Estimated by a model fitted to DFT

W (110)/V₂O₅ (001) interface by ML-predicted r2SCAN+rVV10 (remark: this method failed a lab check: a work of adhesion's change between two substrates) -> work of separation 2.2 J/m²
TiSb₂ (101)/Co₂MnSi (110) junction by ML-predicted r2SCAN+rVV10 -> work of separation 2.5 J/m²
Ni₃Ge (110)/TiAl₃ (001) junction by ML-predicted r2SCAN+rVV10 -> work of separation 4.7 J/m²
MgRh₂O₄ (100)/SrSe (100) junction by ML-predicted r2SCAN+rVV10 -> work of separation 1.8 J/m²